Estimates for ideal, clean interfaces

At the ML-r2SCAN+rVV10 level, CsCl-type TiRe (100) with a rhombohedral Bi4Se3 (0001) overlayer shows an interfacial work of separation of 2.7 J m⁻².

At the ML-r2SCAN+rVV10 level, rhombohedral Cs2O (0001) with a hexagonal La (0001) overlayer (remark: this method failed a lab check: work of separation) shows an interfacial work of separation of 0.3 J m⁻².

At the ML-r2SCAN+rVV10 level, cubic BaMoO3 (110) with a cubic MgAu (111) overlayer shows an interfacial work of separation of 1.2 J m⁻².

According to ML-r2SCAN+rVV10, anti-K2NiF4-type Ca4Bi2O (001) with a hexagonal Ru (10-11) overlayer (remark: this method failed a lab check: work of separation) has an interfacial work of separation of 1.9 J m⁻².

At the ML-r2SCAN+rVV10 level, cubic Li2S (110) with a tetragonal ZnSiAs2 (110) overlayer shows an interfacial work of separation of 1.1 J m⁻².

According to ML-r2SCAN+rVV10, orthorhombic Te2SO7 (010) with a trigonal CaMg2Bi2 (10-11) overlayer has an interfacial work of separation of 0.4 J m⁻².

According to ML-r2SCAN+rVV10, Fm-3m NbN(100) on P4/mbm V3B2(110) has an interfacial work of separation of 3.8 J m⁻².

According to ML-r2SCAN+rVV10, P42/mnm CrO2(101) on P63/mmc Be(10-10) has an interfacial work of separation of 3.1 J m⁻².

According to ML-r2SCAN+rVV10, trigonal CdAs2O6 (10-12) with a tetragonal KAlF4 (001) overlayer has an interfacial work of separation of 0.4 J m⁻².

At the ML-r2SCAN+rVV10 level, orthorhombic LaScO3 (001) with a rhombohedral NaYS2 (10-14) overlayer shows an interfacial work of separation of 1 J m⁻².

According to ML-r2SCAN+rVV10, monoclinic Sr2Ru3O10 (100) with a hexagonal LaGa2 (10-11) overlayer has an interfacial work of separation of 2.7 J m⁻².

According to ML-r2SCAN+rVV10, orthorhombic ScAlO3 (001) with an A15 W (110) overlayer (remark: this method failed a lab check: work of separation) has an interfacial work of separation of 2.5 J m⁻².